Rough figures, taken from calculations and perturbed at random.

If approximate r²SCAN is used for substitutional N on the Ge site at the GaAs/Ge(110) interface (areal density 1.46 × 10¹⁴ cm⁻²), the resulting relative energy E_rel on an interior Ge lattice site (main interface site taken as zero) is about 0.3 eV.
The short answer is that the approximate HSE06 E(Ga site, bulk GaN) − E(main interface site) for substitutional Fe on the Al or Ga site at the Al0.25Ga0.75N/GaN(0001) heterointerface (areal density 2.85 × 10¹⁴ cm⁻²) is 0.06 eV.
We report the approximate r²SCAN ΔE vs. main interface site (N site, GaN atomic layer 4) for C in place of N at the interface of AlN on GaN(0001) (2.85×10¹⁴ per cm²) as 0.0 eV.
Entry for Ga in place of Ge or Si at the interface of Si0.5Ge0.5 on Si(001) (1.69×10¹⁴ per cm²) (remark: the alloy is an ordered stand-in): approximate HSE06 E(Si site, bulk Si0.5Ge0.5) − E(main interface site) = about -0.11 eV.
The approximate HSE06 value of the E(Al site, bulk AlAs) − E(main interface site) for substitutional Si on the Al or Ga site at the AlAs/GaAs(001) heterointerface (areal density 1.56 × 10¹⁴ cm⁻²) is about 0.03 eV.
Question: For a substitutional Sb impurity (Ge or Si site) at the Si0.5Ge0.5-on-Si(001) interface (areal density 1.69 × 10¹⁴ cm⁻²) (remark: the alloy is an ordered stand-in), what is the relative energy ΔE (Si site, Si atomic layer 6, main interface site = 0) in approximate r²SCAN? Answer: about -0.03 eV.
